Read every value below as a machine-learned estimate of what the stated method would give, not as a calculation or measurement. Some random noise has been added.

Note on the (Bi_{Ge} + Clᵢ) complex in Ge: pair binding energy (energy released on pairing) for neutral defects with ML-HSE06 is 0.4 eV.
For reference, the ML-HSE06 interstitial-to-cluster binding energy for a single In3V defect in diamond-cubic germanium with iron at an interstitial site attached (remark: all defects neutral) is 1.85 eV.
As for a vacant site bordered by two Se and two As in substitutional positions in diamond-cubic Ge (Fd-3m), the total association energy (energy released when the vacancy and all dopants come together, all species neutral) with ML-HSE06 comes out at 7.1 eV.
The entry for a H_i-Cr_Si pair in zinc-blende Si0.5Ge0.5 (alloy in an ordered configuration) records the ML-HSE06 pair binding energy (neutral pair from neutral constituents, positive = bound) as 1.92 eV.
The binding energy E<sub>b</sub> for neutral pair from neutral constituents (positive if bound) for tungsten at an interstitial site paired with hafnium substituting for germanium in zinc blende Si<sub>0.5</sub>Ge<sub>0.5</sub> (an ordered alloy), according to ML-HSE06, is about 1.21 eV.
Method: ML-HSE06; property: total association energy (energy released when the vacancy and all dopants come together, all species neutral); structure: the vacancy-centred MgP2V cluster in diamond-cubic Ge (Fd-3m); value: about 4.69 eV.
Entry for Ru at the Ge position paired with Sr at the Si position in zinc-blende SiGe (long-range-ordered alloy): ML-HSE06 E_bind (> 0 is attractive) for neutral pair from neutral constituents = 1.60 eV.
Note that the ML-HSE06 trapping energy (energy released when the neutral cluster binds one more neutral interstitial) for an extra tungsten atom between lattice sites bound to the SeV cluster in germanium is about 2.6 eV.
When the Sc_{Ge}–Be_{Ge} pair in zinc-blende Si₀.₅Ge₀.₅ (long-range-ordered alloy) is treated with ML-HSE06, the association energy (neutral pair from neutral constituents, > 0 is attractive) is 0.7 eV.
With exchange and correlation described by ML-HSE06, the binding energy (positive means attraction) for neutral pair from neutral constituents for the complex formed by a copper-for-silicon substitution and an interstitial platinum atom in zincblende Si0.5Ge0.5 (ordered mixed crystal) is 1.33 eV.
The ML-HSE06 data give the attachment energy (one extra neutral interstitial joining a neutral cluster, positive if bound) for α-germanium containing one zinc atom in an interstitial position attached to the vacancy-centred Te4V cluster as 1.1 eV.
